Machine-learning estimates, not calculations

Formula, Functional, Interfacial work of separation [J m⁻²]
CaMoO4(001) (I41/a) with an Er2O2Se(01-11) (P-3m1) overlayer, surrogate r2SCAN+rVV10, 0.73
Pm-3m ScAl3(111) on I4/mmm NbPd3(112), surrogate r2SCAN+rVV10, 3.96